Surrogate-model predictions

Within surrogate HSE06, Br on O's site next to Nb on Hf's site in monoclinic HfO2 [P21/c] is found to have a binding energy (positive if they attract) (Fermi level at the conduction band's bottom) of 0.63 eV.
The Cd_{Ga}–Y_{Ga} center in α-gallium(III) nitride was studied in estimated HSE06 (remark: shallow levels aren't counted), where its transition level above valence band (0/-1) equals 0.5 eV.
Bi interstitial migration in corundum aluminium oxide (q = +3) was studied in ML-predicted HSE06, where its migration barrier equals 2.93 eV.
Within surrogate HSE06, S at the C position complexed with vanadium at the C position in 4H-carborundum [No. 186] is found to have a binding energy (positive if they attract) (between neutral defects) of 1 eV.
Within ML-predicted HSE06, the Pd_{Si}–N_{i} center in c-elemental silicon is found to have a binding energy (positive if they attract) (Pd_Si(0) + N_i(+1) → Pd_Si–N_i(+1)) of 1.28 eV.